Estimated by a model fitted to DFT

Calculations on NiAl(110) covered by TaSe3(001) with surrogate r2SCAN+rVV10 yield a work of interfacial separation of 1.1 J/m².
With surrogate r2SCAN+rVV10, we obtain for NbO(100) covered by NbGa3(001) a work of interfacial separation of 3.5 J/m².
Calculations on Pm-3m PrMg(111) on Fm-3m Al(111) with surrogate r2SCAN+rVV10 yield a work of interfacial separation of 2.2 J/m².
Calculations on Rb2TeCl6(110) covered by Al(111) with surrogate r2SCAN+rVV10 (remark: this method failed a lab check: work of separation) yield a work of interfacial separation of 0.3 J/m².
Calculations on P-3m1 HfTe2(0001) on Fm-3m PaAs(100) with surrogate r2SCAN+rVV10 yield a work of interfacial separation of 0.7 J/m².
Calculations on Im-3m Fe(110) on P6/mmm NbB2(11-20) with surrogate r2SCAN+rVV10 yield a work of interfacial separation of 4.5 J/m².
Calculations on Ibam SiSe2(110) on I-4 ZnGa2Te4(100) with surrogate r2SCAN+rVV10 yield a work of interfacial separation of 0.2 J/m².
Calculations on BiSe2(100) covered by MgSiAs2(001) with surrogate r2SCAN+rVV10 yield a work of interfacial separation of 1.2 J/m².
Calculations on P6/mmm HfB2(0001) on Fm-3m Cu(111) with surrogate r2SCAN+rVV10 yield a work of interfacial separation of 4.6 J/m².
Calculations on RuAl(110) covered by Ta2B(001) with surrogate r2SCAN+rVV10 yield a work of interfacial separation of 5 J/m².
Calculations on P63/mmc Zn(0001) on Fm-3m LaSb(100) with surrogate r2SCAN+rVV10 yield a work of interfacial separation of 1 J/m².
With surrogate r2SCAN+rVV10, we obtain for Cu3AsS4(110) covered by TbVO4(110) a work of interfacial separation of 0.5 J/m².
Calculations on Al2O3(100) (β-gallia type) with a Ce(111) overlayer with surrogate r2SCAN+rVV10 (remark: this method failed a lab check: a work of adhesion's change between two substrates) yield a work of separation (WoS) of 1 J/m².
Calculations on P-4m2 AlInP2(100) [zincblende (110)] on I-4 ZnIn2Se4(100) with surrogate r2SCAN+rVV10 yield a work of interfacial separation of 0.7 J/m².
With surrogate r2SCAN+rVV10, we obtain for Li3P(10-10) covered by As(0001) (remark: this method failed a lab check: work of separation) a work of interfacial separation of 0.3 J/m².
Calculations on InGaAs2(001) [zincblende (100)] covered by Cu2HgSiTe4(001) with surrogate r2SCAN+rVV10 yield a work of interfacial separation of 0.9 J/m².
Calculations on Immm RbO(001) on R-3c Al2O3(0001) with surrogate r2SCAN+rVV10 yield a work of interfacial separation of 1.1 J/m².
Calculations on Fd-3m HfW2(110) on Im-3m Fe(110) with surrogate r2SCAN+rVV10 yield a work of interfacial separation of 4.5 J/m².
Calculations on Ir(111) on LiTaO3(10−10) (lithium niobate structure) with surrogate r2SCAN+rVV10 (remark: this method failed a lab check: a work of adhesion's change between two substrates) yield a work of separation (WoS) of 1.4 J/m².
With surrogate r2SCAN+rVV10, we obtain for BiOF(001) covered by Hf5Te4(100) (remark: this method failed a lab check: work of separation) a work of interfacial separation of 0.7 J/m².
Calculations on RbNdSe2(0001) covered by RbSmSe2(0001) with surrogate r2SCAN+rVV10 yield a work of interfacial separation of 1.1 J/m².
With surrogate r2SCAN+rVV10, we obtain for InAs(111)A covered by SrSn2As2(0001) (remark: this method failed a lab check: work of separation) a work of interfacial separation of 0.7 J/m².
With surrogate r2SCAN+rVV10, we obtain for K2Pt(110) covered by ZnTiO3(10-14) a work of interfacial separation of 1 J/m².
With surrogate r2SCAN+rVV10, we obtain for NaCl(110) covered by Ca4Bi2O(001) a work of interfacial separation of 0.4 J/m².
Calculations on δ-NbN(100) covered by TiW(111) [bcc (111)] with surrogate r2SCAN+rVV10 yield a work of interfacial separation of 3.7 J/m².
With surrogate r2SCAN+rVV10, we obtain for I4/mmm Y2BiO2(101) on Fd-3m ZrW2(110) a work of interfacial separation of 2.5 J/m².
Calculations on Sr(001) on Ti-ended PbTiO3(100) (tetragonal perovskite structure) with surrogate r2SCAN+rVV10 (remark: this method failed a lab check: a work of adhesion's change between two substrates) yield a work of separation (WoS) of 2 J/m².
With surrogate r2SCAN+rVV10, we obtain for V2Se9(110) covered by Y2C3(100) (remark: this method failed a lab check: work of separation) a work of interfacial separation of 2.9 J/m².
Calculations on LiF(100) covered by Pd(111) with surrogate r2SCAN+rVV10 (remark: this method failed a lab check: work of separation) yield a work of interfacial separation of 0.4 J/m².
Calculations on Fm-3m TaN(100) on Fm-3m BaF2(110) with surrogate r2SCAN+rVV10 (remark: this method failed a lab check: work of separation) yield a work of interfacial separation of 0.8 J/m².
With surrogate r2SCAN+rVV10, we obtain for P63/mmc Ti2GaN(0001) on Cmcm HfGe2(010) a work of interfacial separation of 4.6 J/m².
Calculations on F-43m ScAuSn(110) on P21/c La2SiO5(010) with surrogate r2SCAN+rVV10 yield a work of interfacial separation of 1.4 J/m².